# Learned estimates of DFT results for real and hypothetical materials (not simulated directly)

an ML model of the study of adsorption in HSE06+D4 (starting from r2SCAN+rVV10's structures) gives AuRh6Sn5(0 1 0) surface (Cmmm, #65) a H* adsorption energy ΔE_ads (hybrid DFT, HSE06+D4) of -0.42 eV. ML-RPBE gives the (110) surface of Pt3P (I-4) a ΔE_C (RPBE) of 2.96 eV. ML-RPBE predicts that B4Ca3ScTaY6(1 1 2) surface (Immm, #71) has a ΔE_S (RPBE) of -3.53 eV. ML-RPBE gives Au2Ni3(1 1 0) surface (Immm, #71) a ΔE_O (RPBE) of 0.82 eV.